Approximate values from a learned model for possibly hypothetical materials (not simulated directly)

When the Co2FeSi(111) (Fm-3m)/Ca2Ga2O5(110) (Ima2) interface is calculated with ML-r²SCAN+rVV10 with HSE06 band edges (remark: this method failed a lab check), the Schottky barrier to the conduction band is 1.24 eV.
When the Pt6Si5(001) (P2_1/m)/AlN(11-20) (P6_3mc) interface is calculated with ML-r²SCAN+rVV10 with HSE06 band edges (remark: this method failed a lab check), the Schottky barrier to the conduction band is 2.79 eV.
We ran ML-r²SCAN+rVV10 with HSE06 band edges on the MoB(001) (I4_1/amd)/LaGaO3(110) (Pnma) interface (remark: this method failed a lab check) and found that its Schottky barrier to the conduction band is 2.13 eV.
We ran ML-r²SCAN+rVV10 with HSE06 band edges on the YSi2(10-10) (P6/mmm)/InI(010) (Cmcm) interface (remark: this method failed a lab check) and found that its Schottky barrier to the conduction band is 0.96 eV.
When the Pd3Sn(100) (Pm-3m)/InGaP2(100) (P-4m2) [zincblende (110)] interface is calculated with ML-r²SCAN+rVV10 with HSE06 band edges (remark: this method failed a lab check), the Schottky barrier to the conduction band is 0.93 eV.
We ran ML-r²SCAN+rVV10 with HSE06 band edges on the Au(100) (Fm-3m)/InN(11-20) (P6_3mc) interface (remark: this method failed a lab check) and found that its Schottky barrier to the conduction band is -0.51 eV.
When the Ti6O(10-10) (P-31c)/ZnSb(100) (Pbca) interface is calculated with ML-r²SCAN+rVV10 with HSE06 band edges (remark: this method failed a lab check), the Schottky barrier to the conduction band is 0.43 eV.
We ran ML-r²SCAN+rVV10 with HSE06 band edges on P213 RhSi(110) on I-42d CuPN2(100) (remark: this method failed a lab check) and found that its Schottky barrier to the conduction band is 2.14 eV.